Machine-learning estimates, not calculations

ML-predicted r2SCAN+rVV10 run on P4/mmm MnPd(101) on Im-3m Cr(100) finished: work of separation = 3.33 J/m²
ML-predicted r2SCAN+rVV10 run on film of Pa(110) (I4/mmm) on ZrSi(001) (Cmcm) finished: work of separation = 3.28 J/m²